Estimates from a network trained on simulations:

crystal	space group	system	theory	remark	E_f(q = +2, EF = E_VBM) [eV]
Ra2MgWO6	I4/m	W vacancy, in the growth that favours it most	ML-r2SCAN with HSE06 band edges	further charges may be stable	3.07
triclinic La2W2O9	-	W-on-La antisite defect, under the most favorable growth conditions for the defect	ML-r2SCAN with HSE06 band edges	further charges may be stable	-3.71
NaGaHf2	I-42d	Hf vacancy, under the most favorable growth conditions for the defect	ML-r2SCAN with HSE06 band edges	further charges may be stable	1.74
CdZn3S4	P-43m	S interstitial, under the most favorable growth conditions for the defect	ML-r2SCAN with HSE06 band edges	further charges may be stable	1.24